ML-r²SCAN gives AgCuZn15Al2Mg (P4mm) a density of states at the Fermi energy including spin-orbit interaction of 0.262 per eV per atom.

ML-r²SCAN predicts that As8O9N7 (P1) has a magnetic moment per atom of 0.001 μ_B/atom.

ML-r²SCAN gives Sc2CuS4 (P21/m) a reflectance at 633 nm of 26.0 %.

ML-r²SCAN predicts that the Sr-Ir-Pt-Ga compound Sr2IrPtGa4 (Amm2) has a mean interband ε″ (800–2500 nm) of 32.2.